Surrogate-model predictions

At the surrogate HSE06 level, a nearest-neighbor pair of interstitial Co and W replacing a Hf atom in monoclinic HfO2 (remark: shallow levels aren't counted) shows a thermodynamic charge transition level (+5/+4) from the valence band of 0.96 eV.

According to ML-HSE06, Mo on Zr's site next to Si on Zr's site in monoclinic ZrO2 has a defect-pair binding energy for Mo_Zr(+1) + Si_Zr(0) → Mo_Zr–Si_Zr(+1) of 0.3 eV.

At the surrogate HSE06 level, one Hf atom in place of a host Ga atom immediately neighbouring Mo at a site normally held by Ga in β-Ga2O3 (remark: shallow levels aren't counted) shows a location of ε(+3/+2) above the valence band edge of 1.69 eV.

At the surrogate HSE06 level, Mo on C's site next to N on C's site in diamond (remark: shallow levels aren't counted) shows a thermodynamic charge transition level (0/-1) from the valence band of 4.21 eV.